According to ML-r2SCAN meta-GGA, the Ca-La-Pd-Mg compound CaLaPd$_{2}$Mg$_{4}$ (space group Amm2, No. 38) has an estimated band gap with spin-orbit coupling of 0.0 eV. According to ML-r²SCAN+rVV10, Ga$_{2}$H$_{2}$SeTe (space group Cm, No. 8) has an estimated least direct gap with spin-orbit coupling of 2.1 eV.